Estimated by a model fitted to DFT

Compound, System, Theory, Binding energy (Fermi level at the host's own trapped hole's level) [eV]
baddeleyite-type HfO2, missing O atom next to a Li interstitial, surrogate HSE06, -0.17